# Neural-network predictions for possibly hypothetical materials (not simulated directly)

Calculations on AgMg₂AlTe₄ (silver magnesium aluminum telluride) (I4̄2m, tetragonal) with ML-r2SCAN yield an electronic part of the relative permittivity at the r²SCAN level of 6.1. With ML-DD-RSH-CAM, we obtain for interstitial Li in Li4BaP2 (R-3m) (remark: further charges may be stable) a (0/+1) CTL above the VBM of 1.6 eV. Calculations on Ti₄CAs₂ (Pbam, orthorhombic) with ML-r2SCAN, from the Fermi surface yield a mean intraband plasma frequency of 2.4 eV. Calculations on a single hafnium impurity atom in copper (I4₁/amd, tetragonal) with ML-r2SCAN yield a dissolution energy from the elemental solute of 0.5 eV. Calculations on PrSb₂Al₄(1 0 0) (P4₂/mnm, tetragonal) with ML-r2SCAN yield a γ_surf of 0.6 J/m². With ML-r2SCAN, we obtain for V_{N}⁰ in KThReN₄ (potassium thorium rhenium nitride) (P2₁/m, monoclinic) (N-rich regime) a formation energy of 2.6 eV. Calculations on a 4H-SiC channel with an amorphous ErNbO₄ dielectric with ML-r2SCAN with hybrid band edges (remark: a learned potential made the glass; this method failed a lab check; 4f levels left out) yield a ΔE_c (ErNbO₄ minus 4H-SiC) of -0.2 eV. Calculations on the Th-Tl-Co-Sn compound ThTlCo₃Sn₄ (P1̄, triclinic) with ML-HSE06 yield a predicted energy gap of 0.0 eV.